All values below are estimates from a machine-learned model of what the named method would give, not calculations or measurements. Some random noise has been added.

System: Ga on Cd's site next to interstitial Au in zinc-blende CdTe (F-43m); functional: ML-estimated DFT-HSE06; E<sub>bind</sub> (neutral pair from neutral constituents, isolated defects minus complex): 0.7 eV.
If you need the complex binding energy (isolated defects minus complex) for neutral defects for a Co–Cr defect pair (Co_Zn–Cr_i) in zinc-blende ZnS, ML-estimated DFT-HSE06 gives 2.7 eV.
The predicted binding energy of the complex (positive means attraction) for neutral defects for Bi on F's site next to interstitial F in CaF2 (Fm-3m), using ML-estimated DFT-HSE06, is about 3.0 eV.
When the first-neighbour pair formed by N substituting for S and Ni at a site normally held by Mo in 1L-MoS2 is treated with ML-estimated DFT-HSE06, the pair stabilization energy (energy saved by combining two neutral defects into a neutral complex) is 0.6 eV.
The entry for the Mo_i–Ru_i complex in ceria (CeO2) records the ML-estimated DFT-HSE06 association energy (neutral pair from neutral constituents, energy released on pairing) as 0.56 eV.
